Values estimated by a neural network for possibly hypothetical materials (not simulated directly)

crystal; space group; case; functional; remark; result
Al0.9375Ga0.0625As0.625P0.375/ZnSe on GaAs0.75P0.25(001); -; -; ML-HSE06 + SOC; this method failed a lab check; conduction-band offset (second layer minus the first layer) 0.03 eV
cubic yttrium calcium oxide Y3CaO(110); Pm-3m, cubic; -; ML-r²SCAN+rVV10; -; surface energy 1.12 J/m²
86SiO2-14ZrO2 glass (mol%); -; -; ML-r²SCAN+rVV10; a learned potential made the glass; per-atom formation energy -3.05 eV atom⁻¹
triclinic SrCa4Ga2Si6O20; P1, triclinic; -; ML-DFT-r2SCAN; -; electronic part of the relative permittivity (ε_el) 2.88
PtBi2/Si (110), with H segregated at the interface; -; -; ML-DFT-r2SCAN; -; specific interface energy γ_i 0.52 J/m²
trigonal CsRb2At3(10-10); P-3m1, trigonal; -; ML-r²SCAN+rVV10; -; ionisation energy 5.05 eV
Hf76C18H6 glass (mass density 2.312 g cm⁻³); -; -; ML-r²SCAN+rVV10; a learned potential made the glass; per-atom formation energy -0.15 eV atom⁻¹
amorphous Si41Ta36Ba23 oxide; -; -; ML-r²SCAN+rVV10; a learned potential made the glass; mass density ρ_m 5.21 g/cm³
Mg3Au; Pm-3m; (110) surface; ML-DFT-r2SCAN; -; work function 3.69 eV
trigonal Sr2Mg(CO3)3; P-3c1, trigonal; -; ML-DD-r²SCANH; -; predicted energy gap 9.20 eV
a-Si22.2Al7.3Ta5.2O59.5N5.9; -; -; an ML model of a learned potential; -; ρ_mass 3.18 g/cm³
monoclinic zirconium titanium oxide Zr2TiO6; C2/c, monoclinic; T = 300 K; ML-DFT-r2SCAN; -; isotopically pure lattice thermal conductivity 4.4 W m-1 K-1
Pt3Mg4; R-3m; neutral Pt vacancy, Pt-rich; ML-DFT-r2SCAN; -; defect formation enthalpy ΔH_f 1.62 eV
49.7MgO-24.3SnO2-20.1SiO2-5.8In2O3 glass (mol%); -; -; ML-r²SCAN+rVV10; a learned potential made the glass; tensile modulus 116 GPa
76TeO2-17La2O3-7ZrO2 glass (mol%); -; -; ML-DFT-r2SCAN; a learned potential made the glass; total dielectric constant (electronic + ionic) 18.2
amorphous K39Sn23Si20Ga18 oxide; -; -; ML-r²SCAN+rVV10; a learned potential made the glass; mass density ρ_m 3.80 g/cm³